OsSi (110) (P2₁3)/BaTe₂ (101) (I4/mcm) heterojunction
functional: ML-r2SCAN+rVV10 with HSE06 band edges
valence offset (film less substrate): 0.2 eV

RbBr (110) (Fm3̄m)/Dy₂O₃ (110) (Ia3̄) heterojunction
functional: ML-r2SCAN+rVV10 with HSE06 band edges
remark: 4f levels left out
valence offset (film less substrate): -0.5 eV

P63/mmc TlInS2(10-12) on Fm-3m CaTe(100)
functional: ML-r2SCAN+rVV10 with HSE06 band edges
valence offset (film less substrate): -0.4 eV

P63/mmc BN(0001) on R-3c TeO3(0001), fit 3
functional: ML-r2SCAN+rVV10 with HSE06 band edges
valence offset (film less substrate): 2.5 eV

R-3c Cr2O3(01-12) on F-43m SiC(110)
functional: ML-r2SCAN+rVV10 with HSE06 band edges
valence offset (film less substrate): -1.7 eV

GaAs (100) (F4̄3m)/Si (110) (Fd3̄m) heterojunction, fit 3
functional: ML-r2SCAN+rVV10 with HSE06 band edges
valence offset (film less substrate): 0.1 eV

ZnO (101̄0) (P6₃mc)/Ge (100) (Fd3̄m) heterojunction
functional: ML-r2SCAN+rVV10 with HSE06 band edges
valence offset (film less substrate): -2.6 eV

MgSe (100) (Fm3̄m)/RbLaSe₂ (0001) (R3̄m) heterojunction
functional: ML-r2SCAN+rVV10 with HSE06 band edges
valence offset (film less substrate): -2.5 eV

MgGeAs₂ (001) (I4̄2d)/ZnAl₂O₄ (110) (Fd3̄m) heterojunction
functional: ML-r2SCAN+rVV10 with HSE06 band edges
valence offset (film less substrate): 3.2 eV

P-3m1 Ge2As2Te5(0001) on F-43m BeS(111)A, fit 2
functional: ML-r2SCAN+rVV10 with HSE06 band edges
valence offset (film less substrate): 0.9 eV

ThSiO₄ (110) (I4₁/amd)/Rb₂O (110) (Fm3̄m) heterojunction
functional: ML-r2SCAN+rVV10 with HSE06 band edges
valence offset (film less substrate): -2.4 eV

ZnSnO₃ (112̄0) (R3c)/Bi₂O₂Te (101) (I4/mmm) heterojunction
functional: ML-r2SCAN+rVV10 with HSE06 band edges
valence offset (film less substrate): -2.8 eV

La₂Hf₂O₇ (110) (Fd3̄m)/Cu₂CdSiTe₄ (001) (I4̄2m) heterojunction
functional: ML-r2SCAN+rVV10 with HSE06 band edges
valence offset (film less substrate): -2.7 eV

NdSe₂ (100) (P2₁/c)/SrSe (100) (Fm3̄m) heterojunction
functional: ML-r2SCAN+rVV10 with HSE06 band edges
remark: 4f levels left out
valence offset (film less substrate): 0.5 eV

Ba₃W₂O₉ (112̄3) (R3̄c)/Cu₂CdGeS₄ (010) (Pmn2₁) heterojunction
functional: ML-r2SCAN+rVV10 with HSE06 band edges
valence offset (film less substrate): -2.2 eV

NaMgF₃ (001) (Pnma)/BaTiO₃ (100) (P4mm) heterojunction
functional: ML-r2SCAN+rVV10 with HSE06 band edges
valence offset (film less substrate): -3.2 eV

Cmcm CsCuO(100) on P-4m2 InGaAs2(112) [zincblende (110)]
functional: ML-r2SCAN+rVV10 with HSE06 band edges
valence offset (film less substrate): -0.1 eV

Ba₃P₁₄ (011) (P2₁/c)/AlAs (111)A (F4̄3m) heterojunction
functional: ML-r2SCAN+rVV10 with HSE06 band edges
valence offset (film less substrate): -0.7 eV

F-43m BP(110) on Pna21 ZnSiN2(100)
functional: ML-r2SCAN+rVV10 with HSE06 band edges
valence offset (film less substrate): 2.1 eV

CuBr (110) (F4̄3m)/La₂O₃ (110) (Ia3̄) heterojunction
functional: ML-r2SCAN+rVV10 with HSE06 band edges
valence offset (film less substrate): 1.8 eV

BP (110) (F4̄3m)/SiO₂ (101̄0) (P3₂21) heterojunction
functional: ML-r2SCAN+rVV10 with HSE06 band edges
valence offset (film less substrate): 3.8 eV

C2/m NiPS3(001) on C2/c Ta2O5(100)
functional: ML-r2SCAN+rVV10 with HSE06 band edges
valence offset (film less substrate): 2.0 eV

PtO₂ (010) (Pnnm)/TeO₂ (101) (P4₁2₁2) heterojunction
functional: ML-r2SCAN+rVV10 with HSE06 band edges
valence offset (film less substrate): 0.3 eV

V₂O₅ (001) (P2₁/m)/CuAlS₂ (110) (I4̄2d) heterojunction
functional: ML-r2SCAN+rVV10 with HSE06 band edges
valence offset (film less substrate): -1.8 eV

ScPtSb (110) (F4̄3m)/HfS₂ (0001) (P3̄m1) heterojunction
functional: ML-r2SCAN+rVV10 with HSE06 band edges
valence offset (film less substrate): 1.7 eV

NdPO₄ (010) (P2₁/c)/BaHfN₂ (001) (P4/nmm) heterojunction
functional: ML-r2SCAN+rVV10 with HSE06 band edges
remark: 4f levels left out
valence offset (film less substrate): -4.6 eV

LuNiSb (110) (F4̄3m)/BaTiO₃ (100) (P4mm) heterojunction
functional: ML-r2SCAN+rVV10 with HSE06 band edges
valence offset (film less substrate): 3.3 eV

Zr₃GeO₈ (001) (I4̄2m)/Cu₂CdSiTe₄ (001) (I4̄2m) heterojunction
functional: ML-r2SCAN+rVV10 with HSE06 band edges
valence offset (film less substrate): -4.1 eV

Fm-3m Li2S(110) on Pnma SrCO3(001)
functional: ML-r2SCAN+rVV10 with HSE06 band edges
valence offset (film less substrate): 2.0 eV

KMnF₃ (110) (Pm3̄m)/GaAs (110) (F4̄3m) heterojunction, fit 2
functional: ML-r2SCAN+rVV10 with HSE06 band edges
valence offset (film less substrate): -2.5 eV

P-43n Ag3PO4(110) on F-43m GaAs(110), fit 3
functional: ML-r2SCAN+rVV10 with HSE06 band edges
valence offset (film less substrate): -1.3 eV

ZrO₂ (110) (P2₁/c)/Y₃TaO₇ (100) (C222₁) heterojunction
functional: ML-r2SCAN+rVV10 with HSE06 band edges
valence offset (film less substrate): -0.5 eV